Machine-learning estimates, not calculations

When the Be interstitial adjacent to the La_Ge substitutional defect in quartz-type GeO2 is calculated with surrogate HSE06 (remark: shallow levels aren't counted), the position of the +1/-1 level above the VBM is 5.23 eV.